Surrogate-model predictions

Formula	Symmetry	Case	Theory	Remark	Result
zinc-blende GaAs	F-43m	As on Ga's site next to Na on Ga's site	surrogate HSE06	shallow levels aren't counted	charge-state transition level (−1/−2) under the CBM 0.01 eV
ordered Hf0.5Zr0.5O2	#7	W–Cd complex (W_Zr–Cd_Hf), alloy with ordered site occupancy	ML-predicted HSE06	shallow levels aren't counted	charge-state transition level (+3/+2) under the CBM 5.39 eV
β-trisilicon tetranitride	-	O–Ga complex (O_i–Ga_N)	ML-predicted HSE06	shallow levels aren't counted	charge-state transition level (−2/−4) under the CBM 0.32 eV
monoclinic hafnium dioxide	-	W–C complex (W_Hf–C_O)	ML-HSE06	shallow levels aren't counted	charge-state transition level (−1/−2) under the CBM 0.92 eV
cubic indium sesquioxide	-	Sr–Si complex (Sr_In–Si_In)	ML-predicted HSE06	shallow levels aren't counted	charge-state transition level (+2/+1) under the CBM 2.27 eV
InGaZnO4	P2/m	Ti on In's site next to a vacancy of Zn, an ordered alloy	ML-estimated HSE06	shallow levels aren't counted	charge-state transition level (+1/−1) under the CBM 2.12 eV
cubic scandium(III) oxide	-	C–Ag complex (C_O–Ag_Sc)	ML-predicted HSE06	shallow levels aren't counted	charge-state transition level (0/−1) under the CBM 1.91 eV
hexagonal gallium mononitride	-	P–Mn complex (P_N–Mn_Ga)	surrogate HSE06	shallow levels aren't counted	donor ionization energy (+1/0) 2.17 eV
cubic diamond (carbon)	-	N–B complex (N_i–B_C)	ML-estimated HSE06	shallow levels aren't counted	charge-state transition level (−1/−2) under the CBM 0.77 eV
BN (boron nitride)	#216	Mn–vacancy complex (Mn_i–V_B)	ML-predicted HSE06	shallow levels aren't counted	charge-state transition level (+2/+1) under the CBM 4.71 eV
cuprite (dicopper oxide)	-	vacancy–Re complex (V_O–Re_Cu)	surrogate HSE06	shallow levels aren't counted	charge-state transition level (+2/+1) under the CBM 1.3 eV
2H-tungsten(IV) sulfide	-	Li–Cl complex (Li_W–Cl_S)	ML-estimated HSE06	shallow levels aren't counted	charge-state transition level (−1/−2) under the CBM 0.82 eV
α-quartz SiO2	P3221	Nb on Si's site next to P on Si's site	ML-predicted HSE06	shallow levels aren't counted	donor ionization energy (+1/0) 3.11 eV
diamond cubic elemental silicon	#227	Si–Ag complex (Si_i–Ag_Si)	estimated HSE06	shallow levels aren't counted	charge-state transition level (0/−1) under the CBM 0.1 eV